Machine-learning estimates, not calculations

We ran ML-predicted r2SCAN+rVV10 on Pm-3n V3Ge(110) on P3221 SiO2(01-11) (remark: this method failed a lab check: work of separation) and found that its W_sep is 2.8 J/m².